ML estimates for materials that may not exist.

* GaZnAlAs4 (#33): ML-r2SCAN meta-GGA static ε_r 12.7
* non-crystalline (CaO)0.667(P2O5)0.233(Ga2O3)0.1: ML-r2SCAN+rVV10 (remark: a learned potential made the glass) mass density ρ_m 3.27 g cm⁻³
* Ba6SeS3O18 (#166): ML-r2SCAN meta-GGA (remark: without LO-TO splitting) maximum zone-center phonon frequency (no LO-TO splitting) 1086 cm⁻¹
* TaSn2/diamond(111) interface: ML-r2SCAN with HSE06 band edges (remark: this method failed a lab check) n-type barrier height 4.04 eV
* non-crystalline Nb0.67Lu0.33O0.868N0.868: ML-r2SCAN+rVV10 (remark: a learned potential made the glass) mass density ρ_m 6.62 g cm⁻³
* Cu(001) on ZrO2(001) (baddeleyite structure): ML-r2SCAN+rVV10 (remark: this method failed a lab check) interfacial work of separation 1.20 J m-2
* NaTiTe4As4OsAu3 (#2): ML-r2SCAN+rVV10 predicted VBM–CBM gap 0.24 eV
* Ca3H5Cl (#63): ML-r2SCAN meta-GGA average electron effective mass 0.79 m0
* Ba4CuCdW2O12 (P4/m): ML-HSE06 hybrid DFT predicted VBM–CBM gap 3.28 eV
* (100)-oriented Cu2Eu surface (#227): ML-r2SCAN meta-GGA surface energy σ 0.99 J m-2
* PtTe2(0001) contact on InF3(0001): ML-r2SCAN+rVV10 with HSE06 band edges (remark: this method failed a lab check) n-type barrier height 1.16 eV
* a-Ga53In8Ge39: ML-r2SCAN meta-GGA (remark: a learned potential made the glass) static dielectric constant 22.9